Approximate values from a learned model:

Calculations on Rb9ZrAg6Se2Br22 (Amm2) with ML-r2SCAN+rVV10 yield an ωp of 1.08 eV.
With ML-r²SCAN, we obtain for CrMnIr4Ga2 (P4/mmm) an ωp of 2.70 eV.
Calculations on Sr₂Cu₂Ag₅GePd₃ (Pmma, No. 51) with ML-r²SCAN yield an ωp of 4.19 eV.
Calculations on intermetallic Zn₃Mg₄ (P6/mmm, No. 191) with ML-r²SCAN yield an ωp of 7.22 eV.
Calculations on ScAl₃ (scandium trialuminide) (P4/mmm, No. 123) with ML-r²SCAN yield an ωp of 5.60 eV.
With ML-r²SCAN, we obtain for Ti₃Al₃Zn₂Fe₃Cu (F4̄3m, No. 216) an ωp of 2.60 eV.
With ML-r²SCAN, we obtain for ZrAg3 (P63/mmc) an ωp of 3.82 eV.
Calculations on intermetallic Ca₂Zn₅Al₃ (P4̄m2, No. 115) with ML-r²SCAN yield an ωp of 5.86 eV.
Calculations on Hf₃Fe₃SnPd₃Au₂ (P1̄, No. 2) with ML-r²SCAN yield an ωp of 2.80 eV.
Calculations on intermetallic La₂Rh₆SnCr (R3̄m, No. 166) with ML-r²SCAN yield an ωp of 2.31 eV.
Calculations on the indium zirconium nitride InZr₃N₂ (P6₃/mmc, No. 194) with ML-r2SCAN, from the Fermi surface yield a ⟨ħω_p⟩ of 2.77 eV.
Calculations on intermetallic NbCuGa (I4̄, No. 82) with ML-r²SCAN yield an ωp of 2.53 eV.
With ML-r²SCAN, we obtain for Sc₃Sb₂As (Immm, No. 71) an ωp of 2.59 eV.
With ML-r²SCAN, we obtain for Sr2Cu3Ca (Fmmm) an ωp of 4.16 eV.
Calculations on La4Pt7 (C222) with ML-r²SCAN yield an ωp of 2.46 eV.
Calculations on intermetallic Mn₁₆Zn₃NiPt₂₀ (P4/mmm, No. 123) with ML-r²SCAN yield an ωp of 3.27 eV.